Machine-learning estimates, not calculations

zinc-blende GaAs, S on As's site next to Sr on Ga's site | estimated HSE06 | binding energy at E_F = the valence band's top 0.75 eV
wurtzite zinc oxide, complex of an arsenic atom occupying an oxygen lattice site and interstitial vanadium | surrogate HSE | complex binding energy (energy released on pairing) for (As_O–vanadiumᵢ)⁰ from As_O⁻ + vanadiumᵢ⁺ 1.07 eV
MgO (Fm-3m), C substituting for O with substitutional Ca on the Mg site as its nearest neighbour | estimated HSE06 | neutral binding energy 0.1 eV
4H-SiC, Mg on C's site next to interstitial O | ML-predicted HSE06 | energy lowering upon pairing, Mg_C(+2) + O_i(+1) → Mg_C–O_i(+3) 1.96 eV
β-Ga2O3, Mo_Ga substitution beside Al on the Ga site | surrogate HSE06 | charge-neutral pair binding energy -0.01 eV
Si2N2O (Cmc21), Li on Si's site next to Li on Si's site | ML-estimated HSE06 (remark: shallow levels aren't counted) | depth of the -4/-5 level below the CBM 2.75 eV
m-ZrO2, Cd_Zr substitutional defect and one Mn atom in an interstitial position on neighbouring sites | ML-estimated HSE06 | fixed-charge binding energy for Cd_Zr(-2) + Mn_i(+1) → Cd_Zr–Mn_i(-1) 1.04 eV
ZnTe (F-43m), substitutional fluorine on the tellurium sublattice paired with a Co_i interstitial | ML-HSE06 | neutral binding energy 1.68 eV
monoclinic HfO2, Ba_Hf-Co_i pair | ML-estimated HSE06 | binding energy for Ba_Hf(-2) + Co_i(+1) → Ba_Hf–Co_i(-1) 0.84 eV
silicon, Bi on Si's site next to Pd on Si's site | ML-predicted HSE06 | binding energy (positive if they attract) (Bi_Si(+1) + Pd_Si(-1) → Bi_Si–Pd_Si(0)) 0.57 eV
C-type Y2O3, single Fe atom replacing Y next to Ge at a site normally held by Y | ML-estimated HSE06 | complex binding energy with E_F at mid-gap 0.35 eV
α-quartz SiO2, N_O-Re_Si pair | ML-estimated HSE06 (remark: shallow levels aren't counted) | transition level above valence band (0/-1) 6.16 eV
hexagonal La2O3 (P-3m1), F_O-P_O complex | ML-predicted HSE06 | charge-neutral pair binding energy 2.62 eV
crystalline InGaZnO4, with Ga and Zn ordered in rows, Re interstitial, q = +4 | surrogate HSE06 | activation energy for migration 1.79 eV
zinc-blende InP, one In atom in an interstitial position as a nearest neighbour of a single Na interstitial | ML-predicted HSE06 | binding energy for In_i(+3) + Na_i(+1) → In_i–Na_i(+4) -0.88 eV
wurtzite AlN, As on N's site next to Zr on Al's site | ML-predicted HSE06 | E_B (neutral) 0.41 eV